formula	theory	remark	result
a-Si-Sc-Ti-O-N (cation ratio Si:Sc:Ti = 83:12:5, N/(N+O) = 0.23)	ML-HSE06	a learned potential made the glass	estimated bandgap with tail states 3.79 eV
amorphous gallium scandium oxide (Ga₀.₆₁Sc₀.₃₉O₁.₅)	ML-r2SCAN	a learned potential made the glass	estimated bandgap with tail states 3.56 eV
amorphous As20Sb24Si12Te44	ML-HSE06	a learned potential made the glass	estimated bandgap energy with band tails omitted 1.40 eV
amorphous Ag89Sc11 oxynitride with 24% N	ML-r2SCAN	a learned potential made the glass	estimated bandgap with tail states 1.86 eV
a-Si-Sc-Al-Y-O-N (cation ratio Si:Sc:Al:Y = 35:30:29:6, N/(N+O) = 0.06)	ML-r2SCAN	a learned potential made the glass	estimated bandgap with tail states 3.79 eV
a-As–Sb–Se (9 at.% As, 13 at.% Sb and 78 at.% Se)	ML-HSE06	a learned potential made the glass	estimated bandgap energy with band tails omitted 1.75 eV
a-Ga–Si–Te–Se (6 at.% Ga, 18 at.% Si, 72 at.% Te and 4 at.% Se)	ML-r2SCAN+D3	a learned potential made the glass	estimated bandgap energy with band tails omitted 1.13 eV
a-AlMgSiOx (Al:Mg:Si = 61:34:5)	ML-HSE06	a learned potential made the glass	estimated bandgap with tail states 4.92 eV
a-Si–Sb–S (17 at.% Si, 48 at.% Sb and 35 at.% S)	ML-r2SCAN+D3	a learned potential made the glass	estimated bandgap energy with band tails omitted 1.40 eV
a-SiAlYTaOx (Si:Al:Y:Ta = 29:29:24:18)	ML-r2SCAN	a learned potential made the glass	estimated bandgap with tail states 4.13 eV
a-Al-Si-O-N (cation ratio Al:Si = 55:45, N/(N+O) = 0.26)	ML-HSE06	a learned potential made the glass	estimated bandgap with tail states 4.46 eV
amorphous Ga15Sb7Te66Se12	ML-HSE06	a learned potential made the glass	estimated bandgap energy with band tails omitted 1.28 eV
amorphous Si95Ti5 oxynitride with 23% N	ML-r2SCAN	a learned potential made the glass	estimated bandgap with tail states 2.39 eV
amorphous Ge60La40 oxynitride with 22% N	ML-HSE06	a learned potential made the glass	estimated bandgap with tail states 3.98 eV
a-Si-Ti-La-Ta-O-N (cation ratio Si:Ti:La:Ta = 59:17:15:9, N/(N+O) = 0.23)	ML-HSE06	a learned potential made the glass	estimated bandgap with tail states 3.52 eV
a-Ge–Si–Te (24 at.% Ge, 19 at.% Si and 57 at.% Te)	ML-HSE06	a learned potential made the glass	estimated bandgap energy with band tails omitted 1.46 eV